Calculated results with some random noise added

approximate HSE run on m-hafnium(IV) oxide, S_O-Lu_Hf associate (remark: a level of Lu_Hf–S_O may be missing) finished: Eb (> 0 is attractive) for neutral pair from neutral constituents = 1.43 eV